# Values estimated by a neural network

With ML-r²SCAN, we obtain for Li<sub>2</sub>AcAlSe<sub>4</sub> [#82] (at T = 300 K) a phonon thermal conductivity of the isotopically pure crystal of 1.78 W/(m K). With ML-r²SCAN, we obtain for ordered Hf<sub>0.2</sub>Zr<sub>0.8</sub>Ge [#164] a room-temperature resistivity of 34.2 μΩ cm. With an ML model of a dielectric-dependent hybrid+SOC, we obtain for the Bi<sub>0.5</sub>La<sub>0.5</sub>ScO<sub>3</sub>/BiY<sub>0.5</sub>Al<sub>0.5</sub>O<sub>3</sub> heterojunction (substrate: CaZrO<sub>3</sub>(001)) (remark: this method failed a lab check) a band offset CBM(BiAl<sub>0.5</sub>Y<sub>0.5</sub>O<sub>3</sub>) − CBM(La<sub>0.5</sub>Bi<sub>0.5</sub>ScO<sub>3</sub>) of -0.44 eV. Calculations on the GaSb<sub>0.6875</sub>As<sub>0.3125</sub>/Ga<sub>0.5625</sub>In<sub>0.4375</sub>As heterojunction (substrate: In<sub>0.375</sub>Al<sub>0.625</sub>As(001)) with ML-HSE06+SOC (remark: this method failed a lab check) yield a band offset CBM(In<sub>0.4375</sub>Ga<sub>0.5625</sub>As) − CBM(GaAs<sub>0.3125</sub>Sb<sub>0.6875</sub>) of -0.58 eV.